Surrogate-model predictions

crystal	method	remark	result
P63mc AlN(10-10) on Pbcn CaNb2O6(100)	ML-r2SCAN+rVV10	-	work of separation per unit area 1.1 J m⁻²
Rh(111)/Al₂O₃(100) (β-gallia structure) interface	ML-r2SCAN+rVV10	this method failed a lab check: a work of adhesion's change between two substrates	interface separation energy 0.8 J m⁻²
Ir₃Ge₇(110) with a Mo(110) overlayer	ML-r2SCAN+rVV10	-	work of separation per unit area 3.8 J m⁻²
Ti₂AlN(101̄0) with a NbP(103) overlayer	ML-r2SCAN+rVV10	-	work of separation per unit area 2.1 J m⁻²
Ni₅Ge₃(100) with a W₂C(101) overlayer	ML-r2SCAN+rVV10	-	work of separation per unit area 4.7 J m⁻²
Pm-3m HfRu(110) on R-3m KLaTe2(10-14)	ML-r2SCAN+rVV10	this method failed a lab check: work of separation	work of separation per unit area 1.4 J m⁻²
SiSe₂(010) with a ScAl₃(110) overlayer	ML-r2SCAN+rVV10	this method failed a lab check: work of separation	work of separation per unit area 0.6 J m⁻²
Pd₇Se₂(101̄) with a HfB₁₂(100) overlayer	ML-r2SCAN+rVV10	-	work of separation per unit area 3.7 J m⁻²
YbHg(100) with a Nb₃Si(100) overlayer	ML-r2SCAN+rVV10	-	work of separation per unit area 2.5 J m⁻²
WB(001) with a TaC(100) overlayer	ML-r2SCAN+rVV10	-	work of separation per unit area 3.8 J m⁻²
Fm-3m Ni(100) on I4/mmm Ba4As2O(101)	ML-r2SCAN+rVV10	this method failed a lab check: work of separation	work of separation per unit area 1.7 J m⁻²
LaZn(110) with a V₃S(110) overlayer	ML-r2SCAN+rVV10	-	work of separation per unit area 2.3 J m⁻²